{"compound": "monoclinic CaIn3Bi4 intermetallic", "space_group": "C2/m, #12", "method": "ML-r²SCAN+rVV10", "estimated band gap [eV]": 0.00}
{"compound": "tetragonal Ba3Dy2O6 (barium dysprosium oxide)", "space_group": "I4/mmm, #139", "system": "(001) face", "method": "an ML model of the study of adsorption in HSE06+D4 (starting from r²SCAN's structures)", "adsorption energy of F by HSE06+D4 [eV]": 0.66}
{"compound": "cubic ordered In0.75Al0.25As", "space_group": "P-43m, #215", "system": "one aluminum and one indium atom with their lattice sites swapped, charge: 0", "method": "ML-r²SCAN+rVV10", "energy to exchange two nearby atoms [eV]": -0.07}
{"compound": "Co host with Tl solute at T = 550 K", "method": "ML-r2SCAN", "free energy of segregation to grain boundaries [eV]": -0.93}